Estimated by a model fitted to DFT

We ran estimated r2SCAN+rVV10 on Pt(001) on PbF2(111) (fluorite structure) (remark: this method failed a lab check: a work of adhesion's change between two substrates) and found that its interface separation energy is 0.85 J m-2. When AuI (001) on top of NaLuS2 (10-14) is calculated with estimated r2SCAN+rVV10, the work of separation per unit area is 0.24 J m-2. When Pm-3m YZn(100) on Fm-3m NaI(110) is calculated with estimated r2SCAN+rVV10 (remark: this method failed a lab check: work of separation), the work of separation per unit area is 0.56 J m-2. When P42/mnm RuO2(110) on P4/nmm CuMnAs(100) is calculated with estimated r2SCAN+rVV10, the work of separation per unit area is 2.62 J m-2. We ran estimated r2SCAN+rVV10 on LiPb (11-20) on top of BaAg5 (11-21) and found that its work of separation per unit area is 1.12 J m-2. We ran estimated r2SCAN+rVV10 on Pm-3m FeRh(110) on Pnma LaLuO3(100) (remark: this method failed a lab check: work of separation) and found that its work of separation per unit area is 1.87 J m-2. When La(111) on YB-ended YB2(11−21) (aluminium diboride structure) is calculated with estimated r2SCAN+rVV10 (remark: this method has passed no lab check, and failed one on pairs that react), the interface separation energy is 2.5 J m-2. We ran estimated r2SCAN+rVV10 on Ta4AlC3 (0001) on top of LaMg3 (100) and found that its work of separation per unit area is 2.48 J m-2. We ran estimated r2SCAN+rVV10 on the interface between Sr (001) and Si-ended W5Si3 (110) (remark: this method has passed no lab check, and failed one on pairs that react) and found that its interface separation energy is 1.69 J m-2. We ran estimated r2SCAN+rVV10 on SbI3 (0001) on top of hexagonal BN (0001) and found that its work of separation per unit area is 0.26 J m-2. We ran estimated r2SCAN+rVV10 on LuPd (100) on top of ScAlN2 (110) [wurtzite (10-10)] (remark: this method failed a lab check: work of separation) and found that its work of separation per unit area is 2.21 J m-2. We ran estimated r2SCAN+rVV10 on Mg(0001) on YVO4(100) (zircon structure) (remark: this method failed a lab check: a work of adhesion's change between two substrates) and found that its interface separation energy is 0.75 J m-2. When Bi (01-12) on top of RbLuS2 (0001) is calculated with estimated r2SCAN+rVV10 (remark: this method failed a lab check: work of separation), the work of separation per unit area is 0.24 J m-2. When Ia-3d Y3Al5O12(100) on Fm-3m SnF3(100) is calculated with estimated r2SCAN+rVV10, the work of separation per unit area is 1.08 J m-2. We ran estimated r2SCAN+rVV10 on Al (110) on top of CuAl (10-1) and found that its work of separation per unit area is 2.41 J m-2. We ran estimated r2SCAN+rVV10 on DyH2 (111) on top of YCu5 (10-10) and found that its work of separation per unit area is 1.98 J m-2. When the interface between Re (0001) and CaWO4 (001) is calculated with estimated r2SCAN+rVV10 (remark: this method failed a lab check: a work of adhesion's change between two substrates), the interface separation energy is 0.94 J m-2. We ran estimated r2SCAN+rVV10 on bcc W (100) on top of TaB (010) and found that its work of separation per unit area is 8.58 J m-2. We ran estimated r2SCAN+rVV10 on Cmcm CsCuO(010) on Cmc21 Si2N2O(010) and found that its work of separation per unit area is 0.76 J m-2. When P63/mmc Ti(10-11) on Cmcm Pd3Te2(010) is calculated with estimated r2SCAN+rVV10, the work of separation per unit area is 3.71 J m-2. We ran estimated r2SCAN+rVV10 on the interface between CoAl (110) and Sb2O3 (100) (remark: this method failed a lab check: a work of adhesion's change between two substrates) and found that its interface separation energy is 0.69 J m-2. When Ru (0001) on top of NbIr3 (110) is calculated with estimated r2SCAN+rVV10, the work of separation per unit area is 5.07 J m-2. We ran estimated r2SCAN+rVV10 on Nb3Se4 (10-10) on top of TaNi2 (112) and found that its work of separation per unit area is 2.12 J m-2. When Cd (0001) on top of SrAs (10-10) is calculated with estimated r2SCAN+rVV10 (remark: this method failed a lab check: work of separation), the work of separation per unit area is 1.01 J m-2. We ran estimated r2SCAN+rVV10 on AlNbO4 (110) on top of Li2Se (111) and found that its work of separation per unit area is 0.81 J m-2. When P63/mmc NiAs(10-11) on P21/m HfSe3(101) is calculated with estimated r2SCAN+rVV10 (remark: this method failed a lab check: work of separation), the work of separation per unit area is 1.22 J m-2. When MgCN2 (01-12) on top of SiO2 (001) (P4_12_12) is calculated with estimated r2SCAN+rVV10, the work of separation per unit area is 1 J m-2. We ran estimated r2SCAN+rVV10 on Ni3Si (111) on top of K2PtS2 (001) (remark: this method failed a lab check: work of separation) and found that its work of separation per unit area is 0.57 J m-2. When LaRhO3 (001) on top of GdScO3 (100) is calculated with estimated r2SCAN+rVV10, the work of separation per unit area is 3.2 J m-2. We ran estimated r2SCAN+rVV10 on bcc W (100) on top of CaI2 (0001) (remark: this method failed a lab check: work of separation) and found that its work of separation per unit area is 0.5 J m-2. When PrCd (100) on top of CoAl2O4 (100) is calculated with estimated r2SCAN+rVV10 (remark: this method failed a lab check: work of separation), the work of separation per unit area is 3.36 J m-2. We ran estimated r2SCAN+rVV10 on Ti2Se (110) on top of Ru (10-10) and found that its work of separation per unit area is 4.68 J m-2.